Estimates, from a fitted model

For each compound: ML-estimated Young's modulus [GPa]; ML-estimated average volume per atom [Å³]; ML-estimated enthalpy of formation from the elements [eV per atom]; ML-estimated bulk modulus K [GPa]
HfPtO₄ (#60), 231, 11.38, -2.2, 230
Mn₅GeB₂, 253, 10.57, -0.32, 160
ZrGaB, 260, 14.13, -0.77, 150
europium monosilicide (#62), 87, 25.5, -0.71, 52
Mo₃.₆₇P₀.₈₆Pt₀.₃₃, 288, 14.67, -0.29, 280
Ti₀.₃₄Nb₀.₆₆C, 504, 10.78, -0.8, 280
CaGaSb, 65, 26.6, -0.67, 43
Nd₃Ag₃Hg₆Br₄O₁₉, 59, 16.48, -1.1, 71